Values estimated by a neural network for real and hypothetical materials (not calculations)

When In$_{0.75}$Al$_{0.25}$As$_{0.875}$Sb$_{0.125}$/In$_{0.1875}$Al$_{0.8125}$As$_{0.25}$Sb$_{0.75}$, pseudomorphic on InAs(001) is calculated with ML-HSE06 with spin–orbit coupling (remark: this method failed a lab check), the valence-band edge of the first layer above that of the second layer is -0.14 eV.
We ran ML-HSE06 with spin–orbit coupling on Zn$_{0.3125}$Mg$_{0.6875}$Se$_{0.3125}$Te$_{0.6875}$/CdTe, pseudomorphic on CdTe(110) (remark: this method failed a lab check) and found that its valence-band edge of the first layer above that of the second layer is -0.45 eV.
When In$_x$Al$_{1-x}$As (x = 0.625)/Al$_{0.875}$Ga$_{0.125}$As$_{0.6875}$Sb$_{0.3125}$, pseudomorphic on InP(110) is calculated with ML-HSE06 with spin–orbit coupling (remark: this method failed a lab check), the valence-band edge of the first layer above that of the second layer is -0.10 eV.
We ran ML-HSE06 with spin–orbit coupling on In$_{0.375}$Ga$_{0.625}$As$_{0.125}$Sb$_{0.875}$/AlSb, pseudomorphic on AlSb(001) (remark: this method failed a lab check) and found that its valence-band edge of the first layer above that of the second layer is 0.46 eV.
We ran ML-HSE06 with spin–orbit coupling on ZnSe$_{1-x}$Te$_x$ (x = 0.125)/AlAs$_{1-x}$Sb$_x$ (x = 0.5625), pseudomorphic on GaSb(001) (remark: this method failed a lab check) and found that its valence-band edge of the first layer above that of the second layer is -0.56 eV.
We ran ML-HSE06 with spin–orbit coupling on Al$_x$In$_{1-x}$As (x = 0.5625)/Al$_{0.25}$Ga$_{0.75}$As$_{0.0625}$P$_{0.9375}$, pseudomorphic on GaAs(001) (remark: this method failed a lab check) and found that its valence-band edge of the first layer above that of the second layer is 0.25 eV.
When GaAs$_{1-x}$P$_x$ (x = 0.125)/In$_x$Al$_{1-x}$P (x = 0.25), pseudomorphic on GaP(001) is calculated with ML-HSE06 with spin–orbit coupling (remark: this method failed a lab check), the valence-band edge of the first layer above that of the second layer is 0.95 eV.
When In$_x$Al$_{1-x}$As (x = 0.3125)/In$_x$Ga$_{1-x}$P (x = 0.8125), pseudomorphic on InP(001) is calculated with ML-HSE06 with spin–orbit coupling (remark: this method failed a lab check), the valence-band edge of the first layer above that of the second layer is 0.09 eV.